| compound | symmetry | method | universal anisotropy index |
|---|---|---|---|
| PtSnV2 | P4/mmm | ML-r²SCAN | 2.53 |
| C10H16MnBr2O4S4 | P-1 | ML-r2SCAN+rVV10 | 2.41 |
| Cs3H20Hg6KSn2 | C2/c | ML-r2SCAN+rVV10 | 1.05 |
| La6Y6TeRu6 | Im-3 | ML-r²SCAN | 0.30 |
| Ag3AlCu4ReSc3 | Amm2 | ML-r²SCAN | 0.78 |
| Ca2Mn3Zn2 | C2/m | ML-r²SCAN | 0.90 |
| Li2Sc2CrTe3Se4 | P212121 | ML-r2SCAN+rVV10 | 0.75 |
| GeIr6Zn5 | Cmmm | ML-r²SCAN | 0.244 |